Rough figures, taken from calculations and perturbed at random.

The double donor level (+2/+1) below E_c obtained with approximate hybrid DFT (HSE06) for the complex formed by an O-for-F substitution and a Ca-site vacancy (OF–VCa) in fluorite calcium fluoride (remark: O_F–v_Ca(+1) can rearrange into a lower defect; the host may rearrange around O_F–v_Ca(+1); O_F–v_Ca can rearrange into a lower defect) is 8.99 eV.
At the approximate DFT (r2SCAN) level, the vacancy formation energy for Ru migration by the vacancy mechanism in Nb (Im-3m, bcc, on Nb's site, paired with a vacancy of Nb) is 3.12 eV.
Checked the approximate DFT (r2SCAN) solute energy relative to the main interface site (Si site, second atomic layer on the Si side) for Te_Ge or Te_Si at the Si0.5Ge0.5/Si(110) interface (1.19×10¹⁴/cm²) (remark: the alloy is an ordered stand-in) and got 0.00 eV.
Going by approximate DFT (r2SCAN), the migration barrier in the (0 0 1) plane for Ga migration by the interstitial mechanism in WS2 (P63/mmc, bulk 2H, charge +1) (remark: r2SCAN's barrier changed by -0.15 eV from the smaller supercell to the larger, so it may not be converged in the cell's size) should be about 1.34 eV.
Entry for a vacancy of Mg next to a vacancy of Mg in MgO (Fm-3m) (remark: v_Mg–v_Mg(-4) may not be converged): approximate DFT (r2SCAN) transition level (-3/-4) above E_v = about 2.3 eV.
If approximate DFT (r2SCAN) is used for the complex formed by a Ge substitutional and a Se substitutional (GeSi–SeSi) in silicon (Si), the resulting lowest energy found relative to the nearest-neighbour configuration for defects 4.52 Å apart in charge state +2 is -0.07 eV.
If approximate DFT (r2SCAN) is used for Ag-vacancy-assisted migration of Ag-site W in silver (Ag) (remark: The lowest form has the vacancy as far from the guest as the definition allows, so they may repel, and be kept together only by the definition), the resulting highest saddle-point energy for solute jumps is 0.81 eV.
The approximate HSE06 with spin–orbit coupling prediction for the impurity segregation energy from the bulk of As_Ge in the amorphous layer of the a-Ti0.50(Si,Ge)0.50/Si0.5Ge0.5 contact (sample 9, site 8, neighbors: 6 Ti + 1 Ge) is about -1.50 eV.
The entry for the P2/c InNbO4 (010)/P-3m1 CaCd2Sb2 (0001) heterointerface records the approximate r2SCAN+rVV10 with HSE06 band edges valence band offset of InNbO4 with respect to CaCd2Sb2 as -3.2 eV.
If approximate r2SCAN+rVV10 with HSE06 band edges is used for the I41/a HfGeO4 (001)/P21 HfZrO4 (001) [ferroelectric hafnia (100)] heterointerface, the resulting valence band offset of HfGeO4 with respect to HfZrO4 is -0.1 eV.
Entry for the complex formed by a S-for-N substitution and a N-site vacancy (SN–VN) in c-boron nitride (remark: S_N–v_N(0) can rearrange into a lower defect; S_N–v_N can rearrange into a lower defect; v_N can rearrange into a lower defect): approximate hybrid DFT (HSE06) complex binding energy for neutral defects (positive if bound) = about 3.3 eV.
For a vertical ZnPS3/arsenene heterostructure of monolayers (remark: this method failed a lab check: barrier for holes), the valence band offset of arsenene with respect to ZnPS3 expected from approximate r2SCAN+rVV10 with HSE06 band edges is 1.2 eV.
Estimated rigid work of separation for the interface between Ni3Os and a-ZrO2 (remark: a learned potential made the glass) (approximate DFT (r2SCAN)): 2.08 J/m^2.
Note on Nb migration by the vacancy mechanism in Cu (Fm-3m, fcc, on Cu's site, paired with a vacancy of Cu): vacancy formation energy with approximate DFT (r2SCAN) is 1.32 eV.
The table lists the approximate r2SCAN with HSE06 band edges n-SBH for Ni3Si on c-BN(110) (remark: this method failed its lab check) as about 3.05 eV.
